# Estimates from a network trained on simulations for materials that may not exist (not calculations)

When In0.1875Al0.8125As0.6875Sb0.3125/Al0.4375Ga0.5625P0.5625Sb0.4375 on GaAs(001) is calculated with ML-HSE06 with spin–orbit coupling (remark: this method failed a lab check), the E$_v$(first layer) - E$_v$(second layer) is 0.0 eV.
We ran ML-r2SCAN on TiTe$_2$O$_8$ (C2/m) and found that its formation energy per atom is -1.5 eV per atom.
When the (0001) surface of V3Ru2C4 (P-3m1) is calculated with ML-r2SCAN, the surface formation energy is 1.8 J m-2.
When Pbca ZnSb(010) on R3m MoS2(0001) is calculated with ML-r²SCAN+rVV10 with HSE06 band edges, the E$_v$(film) - E$_v$(substrate) is 0.8 eV.
When the (0001) facet of In$_5$CuSr (P3m1) is calculated with ML-r2SCAN, the E$_{vac}$ − E$_F$ is 3.6 eV.
When the C2/m In$_2$Si$_2$O$_7$(110)/Fm-3m GeTe(110) heterojunction, fit 3 is calculated with ML-r²SCAN+rVV10 with HSE06 band edges, the E$_v$(film) - E$_v$(substrate) is -4.3 eV.
We ran ML-r2SCAN on Pd$_2$Mg$_3$Sc (Pmc2$_1$) and found that its formation energy per atom is -0.6 eV per atom.
When Pt(111) on PbF2(111) (fluorite structure) is calculated with ML-r²SCAN+rVV10 with HSE06 band edges, the electron injection barrier is 3.3 eV.
We ran ML-DD-RSH-CAM on Mo on V's site in Zn2VN3 (Cmc21) (remark: further charges may be stable) and found that its trap level E$_t$ − E$_v$ (+/0) is 2.2 eV.
When CoSi on ZnS(110) is calculated with ML-r2SCAN, the energy per unit interface area is 2.1 J m-2.
When non-crystalline W$_{0.61}$Si$_{0.39}$O$_{1.15}$N$_{0.98}$ is calculated with ML-r²SCAN+rVV10 (remark: a learned potential made the glass), the Young's modulus (Y) is 118 GPa.
When non-crystalline Y$_2$O$_3$-SiO$_2$-Ta$_2$O$_5$ (molar ratio 48.8:34.7:16.5) is calculated with an ML model of a learned potential, the mass density is 5.3 g cm⁻³.
We ran ML-r2SCAN on SnZr$_2$Tm (Cmcm) and found that its plasma frequency is 2.4 eV.
We ran ML-r2SCAN on HfRhMn (Pnma) and found that its formation energy per atom is -0.6 eV per atom.
When the (01-15) surface of La2Mg3N4 (R-3m) is calculated with ML-r2SCAN, the surface formation energy is 0.9 J m-2.
When the (010) facet of V$_2$Mn$_2$AgO$_7$Cl (Pma2) (from the bulk band edges) is calculated with ML-HSE06, the ionization energy is 7.0 eV.
When N diffusion via vacancies in HfEu$_3$N$_4$ (Pm-3m) (path: the easiest) is calculated with ML-r²SCAN on a learned potential's paths, the migration energy is 1.9 eV.
We ran ML-r²SCAN+rVV10 on Pb2Cu10O4(SO3)4Cl7 (C2/m) and found that its effective hole mass is 4 mₑ.
When InAlP (In fraction 0.6875)/In$_{0.75}$Al$_{0.25}$As$_{0.6875}$Sb$_{0.3125}$, strained to GaSb (001) is calculated with ML-HSE06 with spin–orbit coupling (remark: this method failed a lab check), the E$_c$(second layer) - E$_c$(first layer) is -0.3 eV.
When Cmcm ScGe(010) on Cmcm CaTi2O4(001), fit 2 is calculated with ML-r²SCAN+rVV10 (remark: this method failed a lab check), the work of separation (WoS) is 1.7 J m-2.
When ReY$_6$O$_{12}$ (R-3) is calculated with ML-GW (G₀W₀@r²SCAN), the predicted band-gap energy is 1.6 eV.
We ran ML-r²SCAN+rVV10 on the (001) surface of C15H16AlN3O (P-1) (from the bulk band edges) and found that its ionization energy is 4.9 eV.
We ran ML-r2SCAN on Bi$_3$Ga$_3$Zr$_{10}$ (P-62m) and found that its incompressibility is 110 GPa.
When Sr8U3PaCu8Se20 (Fddd) is calculated with ML-r²SCAN and HSE06, the static relative permittivity is 15.